Machine-learning estimates, not calculations

Q: What does ML-estimated r²SCAN+rVV10 give for the α-Ga(100)/cubic MgPd(110) interface?
A: The interface separation energy is 1.99 J/m^2.

Task: estimate the ML-estimated r²SCAN+rVV10 result for the monoclinic yttrium disilicate (110)/α-SrUO4(01-12) interface.
Answer: interface separation energy 1.23 J/m^2